# Learned estimates of DFT results for possibly hypothetical materials

When the Ni5Mo2Ge(010) surface (Pbam) is calculated with ML-DFT (r2SCAN), the surface energy σ is 2.10 J/m2.